{"formula": "tetragonal SnVPt6", "sg": "#123", "xc": "ML-r2SCAN", "ρλ along the worst axis [×10⁻¹⁶ Ω m²]": 25.4}
{"formula": "orthorhombic BeCaV2O7", "sg": "#62", "case": "(101) face, from the bulk band edges", "xc": "ML-r2SCAN", "EA [eV]": 4.78}
{"formula": "trigonal LaIn2Ga2Sn3Au13", "sg": "#164", "xc": "ML-r2SCAN", "localized surface plasmon resonance quality factor −ε1/ε2 at 633 nm": 0.86}
{"formula": "orthorhombic Sr3IrCu", "sg": "#59", "xc": "ML-r2SCAN", "spectral reflectance R(λ) at 633 nm [%]": 45.8}